Approximate values: calculated results with some random noise added.

With the approximate hybrid DFT (HSE06) functional, the metastable E_c − ε(+/0) for a pair made of a chlorine-on-oxygen substitution and a lanthanum-on-zirconium substitution (Cl_O–La_Zr) in monoclinic ZrO2 (P21/c, monoclinic) works out to 4.5 eV.
According to approximate hybrid DFT (HSE06), the metastable E_c − ε(4+/3+) for a pair made of a carbon-on-oxygen substitution and a strontium-on-hafnium substitution (C_O–Sr_Hf) in baddeleyite-type HfO2 (remark: C_O–Sr_Hf(+4) may not be converged) equals 2.89 eV.
The metastable E_c − ε(2−/3−) for Ba on Hf's site next to interstitial H in monoclinic HfO2 (P21/c), according to approximate hybrid DFT (HSE06), is 3.36 eV.
Here the metastable E_c − ε(+/0) for a pair made of a silicon-on-lanthanum substitution and a lanthanum monovacancy (Si_La–V_La) in A-type La2O3 (remark: the host may rearrange around Si_La–v_La(+1); the host may rearrange around Si_La–v_La(0); Si_La–v_La can rearrange into a lower defect) is given by approximate hybrid DFT (HSE06) as 4.33 eV.
Estimated metastable E_c − ε(+/0) for Ge on Ga's site next to interstitial O in beta-Ga2O3 (C2/m) (approximate hybrid DFT (HSE06)): 1.38 eV.
The approximate hybrid DFT (HSE06) metastable E_c − ε(0/−) for interstitial F next to interstitial F in wurtzite GaN (P63mc) (remark: the host may rearrange around F_i–F_i(0)) is 1.74 eV.
Question: For a pair made of a nitrogen-on-oxygen substitution and hydrogen at an interstitial site (N_O–H_i) in rhombohedral AlLaO3 (remark: the host may rearrange around N_O–H_i(+2)), what is the metastable E_c − ε(2+/+) in approximate hybrid DFT (HSE06)? Answer: about 4.05 eV.
The approximate hybrid DFT (HSE06) metastable E_c − ε(4−/5−) for a pair made of a tungsten-on-hafnium substitution and hydrogen at an interstitial site (W_Hf–H_i) in ordered Hf0.5Zr0.5O2 (Pc, monoclinic, long-range-ordered alloy) (remark: some electrons of W_Hf–H_i(-5) may be the host's own; W_Hf–H_i(-5) may not be converged; the host may rearrange around W_Hf–H_i(-5)) is 0.84 eV.
Checked the approximate hybrid DFT (HSE06) metastable E_c − ε(5+/4+) for a pair made of a nitrogen-on-oxygen substitution and an antimony-on-tin substitution (N_O–Sb_Sn) in rutile SnO2 (P42/mnm, tetragonal) and got about 2.46 eV.
Checked the approximate hybrid DFT (HSE06) metastable E_c − ε(−/2−) for a pair made of a magnesium-on-hafnium substitution and a silicon-on-hafnium substitution (Mg_Hf–Si_Hf) in monoclinic HfO2 and got about 4.32 eV.
For a pair made of a nitrogen-on-oxygen substitution and a strontium-on-zirconium substitution (N_O–Sr_Zr) in monoclinic ZrO2, the metastable E_c − ε(4+/3+) expected from approximate hybrid DFT (HSE06) is about 4.99 eV.
Approximate hybrid DFT (HSE06) | a pair made of a carbon-on-oxygen substitution and a calcium-on-gallium substitution (C_O–Ca_Ga) in beta-Ga2O3 (remark: the host may rearrange around C_O–Ca_Ga(+1)) | metastable E_c − ε(2+/+) | about 1.33 eV
With exchange and correlation described by approximate hybrid DFT (HSE06), the metastable E_c − ε(−/2−) for a pair made of a carbon-on-oxygen substitution and a calcium-on-hafnium substitution (C_O–Ca_Hf) in monoclinic HfO2 is about 1.48 eV.
Q: What is the approximate hybrid DFT (HSE06) metastable E_c − ε(+/0) for Ge on Si's site next to O on N's site in β-Si3N4 (P63/m)? A: about 2.88 eV.
The value we adopt for the approximate hybrid DFT (HSE06) metastable E_c − ε(2+/+) of a vacancy of C next to interstitial H in 4H-SiC (P63mc) is 2.3 eV.
The approximate hybrid DFT (HSE06) metastable E_c − ε(+/0) for Ti on Si's site next to interstitial F in 4H-SiC (P63mc) is 0.72 eV.
